Estimates for ideal, clean interfaces

At the surrogate r2SCAN+rVV10 level, a P6$_{3}$/mmc Pt$_{2}$Si$_{3}$ (0001)/R-3m Ba$_{2}$NF (01-12) stack (remark: this method failed a lab check: work of separation) shows a work of separation of 0.91 J m-2.

At the surrogate r2SCAN+rVV10 level, Fm-3m Cu(111) on I41md NbP(103) shows a work of separation of 2.95 J m-2.

At the surrogate r2SCAN+rVV10 level, Cmcm YSi(001) on P63mc GaN(10-10) (remark: this method failed a lab check: work of separation) shows a work of separation of 2.51 J m-2.

According to surrogate r2SCAN+rVV10, a Fm-3m TiN (100)/Fm-3m ZrC (100) stack has a work of separation of 1.4 J m-2.

At the surrogate r2SCAN+rVV10 level, P-3m1 Ag2F(01-11) on P4mm PbTiO3(100) (remark: this method failed a lab check: work of separation) shows a work of separation of 1.23 J m-2.

At the surrogate r2SCAN+rVV10 level, a Pnma Ba$_{3}$GeO (010)/Pcca BiGaO$_{3}$ (001) stack shows a work of separation of 1.1 J m-2.

At the surrogate r2SCAN+rVV10 level, a P6$_{4}$22 TaSi$_{2}$ (0001)/Fd-3m LaPt$_{2}$ (111) stack shows a work of separation of 3.28 J m-2.

At the surrogate r2SCAN+rVV10 level, a P-6m2 WC (10-10)/Pm-3m YMg (100) stack shows a work of separation of 3.87 J m-2.

According to surrogate r2SCAN+rVV10, Fm-3m Ag(111) on P63/mmc WB2(10-12) has a work of separation of 2.26 J m-2.

At the surrogate r2SCAN+rVV10 level, Fm-3m Au(111) on P4/nmm NdOCl(001) (remark: this method failed a lab check: work of separation) shows a work of separation of 0.36 J m-2.

At the surrogate r2SCAN+rVV10 level, an I-42d CdSnAs$_{2}$ (110)/R-3m B (11-20) stack shows a work of separation of 1.55 J m-2.

According to surrogate r2SCAN+rVV10, I41md NbP(001) on P-4m2 Si3Ge(210) [diamond structure (310)] (remark: this method failed a lab check: work of separation) has a work of separation of 3.36 J m-2.